Rough figures, taken from calculations and perturbed at random

At the approximate HSE06 level, an empty Hf lattice site as a nearest neighbour of a vacancy left by a missing O atom in monoclinic HfO2 [P21/c] (remark: the host may rearrange around v_Hf–v_O(0); the host may rearrange around v_Hf(-2)) shows a binding energy of the pair in charge state 0 of 2.25 eV.
According to approximate HSE06, the Si_Al-Ti_Al complex in sapphire (Al2O3) has a binding energy (positive if they attract) (Si_Al(-1) + Ti_Al(-1) → Si_Al–Ti_Al(-2)) of 0.32 eV.